Compound, Space group, Functional, Remark, Maximum zone-center phonon frequency (no LO-TO splitting) [cm-1]
NbZrBiO₆, No. 1, ML-r2SCAN, without LO-TO splitting, 823
Y3MgGa6Fe6C2, Amm2, ML-r2SCAN, without LO-TO splitting, 715
MnFeTiP₃O₁₂, No. 161, ML-r2SCAN+U, without LO-TO splitting, 1223
AlLaCO, No. 129, ML-r2SCAN, without LO-TO splitting, 680